# Neural-network predictions for real and hypothetical materials (not simulated directly)

ML-r²SCAN gives Mg3O4Ti (No. 221) an elastic modulus (E) of 304 GPa.